These calculated values have been blurred a little, so none is exact

monoclinic ZrO2 (P21/c), Ga_Zr substitutional defect in the first coordination shell of Al on the Zr sublattice; approximate HSE06; Fermi-level-dependent binding energy at the conduction band's bottom: -0.17 eV